# Output of a DFT surrogate for real and hypothetical materials

Calculations on Sc12IrY4 [Im-3m] with ML-r²SCAN yield a transverse acoustic velocity of 2.4 km/s. With ML-r²SCAN, we obtain for AlMgHf [P4/nmm] a transverse acoustic velocity of 2.8 km/s. With ML-r²SCAN, we obtain for Al3Ta8Sr20O43 [C2/m] a transverse acoustic velocity of 3.4 km/s. With ML-r²SCAN, we obtain for Hf5CoRh4 [P4/mmm] a transverse acoustic velocity of 1.9 km/s. Calculations on Ga2La2Ca [I4/mmm] with ML-r²SCAN yield a transverse acoustic velocity of 2.1 km/s. Calculations on CoBaC [P21/c] with ML-r²SCAN yield a transverse acoustic velocity of 2.1 km/s. Calculations on Bi6Ni6In7Y14 [P312] with ML-r²SCAN yield a transverse acoustic velocity of 2.3 km/s. Calculations on AuFe6MgC2 [Fm-3m] with ML-r²SCAN yield a transverse acoustic velocity of 3.1 km/s. Calculations on C2CoO4 [P21/c] with ML-r2SCAN+U yield a transverse acoustic velocity of 3.4 km/s. With ML-r²SCAN, we obtain for Ca5MgSiPt3Au [R-3m] a transverse acoustic velocity of 1.9 km/s. Calculations on ZnFe2Ba2 [C2/m] with ML-r²SCAN yield a transverse acoustic velocity of 1.4 km/s. Calculations on CuY8Se7 [Fm-3m] with ML-r²SCAN yield a transverse acoustic velocity of 2.7 km/s. Calculations on Ba6Mg3CuSi6Sn2 [C2/m] with ML-r²SCAN yield a transverse acoustic velocity of 2.5 km/s. With ML-r2SCAN+U, we obtain for RuSCl2 [P-1] a transverse acoustic velocity of 2.2 km/s. With ML-r²SCAN, we obtain for Zn2V2Nb3C2 [P42/nmc] a transverse acoustic velocity of 4.0 km/s. Calculations on Nb10Cd5Se12S8 [Cccm] with ML-r²SCAN yield a transverse acoustic velocity of 2.3 km/s. Calculations on Mg6Ba3Si4TeS20 [C2/m] with ML-r²SCAN yield a transverse acoustic velocity of 2.8 km/s. With ML-r²SCAN, we obtain for Pt2RbF5 [Imma] a transverse acoustic velocity of 1.4 km/s. Calculations on SnCa7 [I4/mmm] with ML-r²SCAN yield a transverse acoustic velocity of 2.6 km/s. With ML-r²SCAN, we obtain for Al6CuPt2 [P-3m1] a transverse acoustic velocity of 2.6 km/s. With ML-r²SCAN, we obtain for B2Mo3 [I4/mmm] a transverse acoustic velocity of 4.4 km/s. Calculations on Ba2Zn3GaAl4 [P-4m2] with ML-r²SCAN yield a transverse acoustic velocity of 2.7 km/s. Calculations on Ta6SnSb [Pm-3] with ML-r²SCAN yield a transverse acoustic velocity of 2.2 km/s. With ML-r²SCAN, we obtain for SnTa4C2Sb [P-6m2] a transverse acoustic velocity of 2.5 km/s.